Machine-learning estimates for possibly hypothetical materials (not calculations):

| Compound | Functional | Remark | Result |
|---|---|---|---|
| junction between Hg0.375Cd0.1875Mg0.4375Se and Zn0.125Cd0.8125Mg0.0625Se on InP(001) | ML-HSE06 + spin-orbit coupling | this method failed a lab check | conduction band lineup (Zn0.125Cd0.8125Mg0.0625Se measured from Hg0.375Cd0.1875Mg0.4375Se) 0.15 eV |
| a-In2O3-ZnO-Ga2O3 (33.1 mol% In2O3 and 17.3 mol% Ga2O3, balance ZnO) | ML-r²SCAN+rVV10 | a learned potential made the glass | elastic modulus 103 GPa |